Machine-learning estimates for possibly hypothetical materials (not first-principles results):

With ML-r2SCAN+rVV10 on a learned potential's paths, we obtain for Li_i migration in monoclinic Li2SnTe3 [Cc] (ion charge: 1, path: the easiest) a migration barrier of 0.28 eV. Calculations on migration of the Fe vacancy in orthorhombic Mg3ZrFe16Ag2 [Cmmm] (path: the easiest) with ML-r2SCAN on a learned potential's paths yield a migration barrier of 0.81 eV. Calculations on Hf_i migration in orthorhombic Hf5Si2Te2 [Cmce] (path: the easiest) with ML-r2SCAN on a learned potential's paths yield a migration barrier of 0.83 eV. Calculations on K_i migration in hexagonal KMgP3O9 [P-6c2] (ion charge: 1, path: the easiest) with ML-r2SCAN on a learned potential's paths yield a migration barrier of 1.31 eV.